Approximate values from a learned model for possibly hypothetical materials (not first-principles results).

When MnCrTeS6 (space group C2/c) is calculated with ML-HSE06, the predicted band-gap energy is 0.16 eV.
We ran ML-r²SCAN on Pt<sub>2</sub>CoTi (space group P4/mmm, no. 123) and found that its unscreened plasma frequency is 3.21 eV.
We ran an ML model of a learned potential on Se<sub>0.39</sub>S<sub>0.22</sub>Si<sub>0.22</sub>Te<sub>0.17</sub> glass and found that its density ρ is 3.29 g/cc.
We ran ML-r²SCAN on amorphous Al54Si33B13 oxide (remark: a learned potential made the glass) and found that its static relative permittivity is 5.90.
We ran ML-r²SCAN on the (001) surface of Co<sub>3</sub>Tb<sub>2</sub>Si<sub>2</sub> (space group C2/m, no. 12) and found that its E<sub>vac</sub> − E<sub>F</sub> is 2.78 eV.
When Nb<sub>0.43</sub>Al<sub>0.23</sub>Mg<sub>0.2</sub>Hf<sub>0.14</sub>O<sub>1.9</sub> glass is calculated with ML-r2SCAN+rVV10 (remark: a learned potential made the glass), the density ρ is 4.93 g/cc.
When amorphous Al31Pt29Si22Ta18 oxide is calculated with an ML model of a learned potential, the density ρ is 4.23 g/cc.
When a two-layer ZrTe<sub>2</sub> slab is calculated with ML-r2SCAN+rVV10 (remark: this method failed a lab check), the separation energy per unit area is 0.323 J m-2.
We ran ML-r2SCAN with HSE06 band edges on lithium at an interstitial site in TiMgN<sub>2</sub> (space group I4<sub>1</sub>/amd, no. 141) (remark: further charges may be stable) and found that its donor level (+/0) above E<sub>v</sub> is 1.01 eV.
When YAg3In2 (space group P-3m1) is calculated with ML-r²SCAN, the unscreened plasma frequency is 4.95 eV.
When GaPd<sub>2</sub>Zr<sub>2</sub>Sb (space group I-42d, no. 122) (T/K = 300) is calculated with ML-r²SCAN, the lattice contribution to thermal conductivity in the isotopically pure limit is 11.3 W m-1 K-1.
We ran ML-HSE06 on InGa2Te3 (space group C2/m) and found that its predicted band-gap energy is 1.60 eV.
We ran ML-r²SCAN on In<sub>5</sub>AuLa (space group P4/mmm, no. 123) and found that its unscreened plasma frequency is 5.43 eV.
We ran ML-r²SCAN on Ti<sub>3</sub>Pd<sub>5</sub> on top of germanium (110) and found that its interface energy per unit area is 0.20 J m-2.
We ran ML-r²SCAN on Sc<sub>3</sub>Hf<sub>4</sub>CaLi<sub>9</sub>O<sub>18</sub> (space group C222, no. 21) (T/K = 300) and found that its lattice contribution to thermal conductivity in the isotopically pure limit is 3.11 W m-1 K-1.
When VAu<sub>2</sub> on top of aluminum arsenide (001) is calculated with ML-r²SCAN, the interface energy per unit area is 0.70 J m-2.